Estimates, from a fitted model

For each compound: ML-estimated elastic stiffness constant C44 [GPa]; ML-estimated room-temperature thermal conductivity [W/(m K)]; ML-estimated volume per atom [Å³ per atom]
copper(II) hexafluoroantimonate is 13.8, 2.05, 13.74
Ag0.97Au0.03 is 46.2, 361, 17.07
Br3Tm is 6.6, 1.31, 33.7
Ni13Eu is 95, 51, 12.16
Mn3.11Sn0.89 is 47.9, 3.57, 15.52
Co0.64Ni2.36Sn2S2 is 52, 10.3, 15.87
LiBrO3 is 18.0, 1.43, 13.27
Sn3Sc is 27.4, 27.1, 23.8
Ho5Mn16Si2Sb4 is 62, 3.61, 17.06
Ag0.99Au0.01 is 47.3, 418, 17.05
PdCu3Sr2F12 is 25.7, 1.70, 13.81
Ti2Dy2S7 is 42.1, 0.94, 19.82
Ti0.84Fe0.16 is 54, 12.6, 16.08
Si0.17Co0.83 is 77, 24.5, 11.00
Al0.8Rh3.16Co3.16W0.88 is 150, 26.2, 12.83
GaZrBaN3 is 52, 3.33, 15.33